Estimates for ideal, clean interfaces

When iridium(110) (Fm-3m)/trinickel silicide (110) (Pm-3m) is calculated with estimated r2SCAN+rVV10, the work of separation is 5.6 J/m². When magnesium tungstate (−111) (wolframite type) with a magnesium(0001) overlayer is calculated with estimated r2SCAN+rVV10 (remark: this method failed a lab check: a work of adhesion's change between two substrates), the work of separation is 1.1 J/m².